formula, space group, case, functional, result
Tm2GeO5, P21/c, -, ML-r2SCAN, bulk modulus K 134 GPa
MgSe, F-43m, "Mg migration by the vacancy mechanism, charge: 2, path: the easiest", ML-HSE06 on a learned potential's paths, Em 0.77 eV
hafnium aluminum nitride Hf2Al3N7, "P1, no. 1", "(001) slab, from the bulk band edges", ML-r2SCAN, ionization potential (IP) 5.13 eV
K2Li2Os2N2Cl10O3, "P1, no. 1", -, ML-r2SCAN+rVV10, effective mass (holes) 11.5 mₑ